# Estimates from a network trained on simulations (not calculations)

Formula  Space group  Functional  Result
HfN2Tb  P2/m  ML-r2SCAN meta-GGA  universal anisotropy index 0.035
BrH2Y  R-3m  ML-r2SCAN+rVV10 shifted to the HSE06 gap  refractive index at 589 nm (along c) 2.30